Estimated by a model fitted to DFT

[estimated HSE06] monoclinic HfO2, Ni_i defect and In substituting for Hf side by side (remark: shallow levels aren't counted): -1/-2 transition level relative to the CBM (downward) = 0.29 eV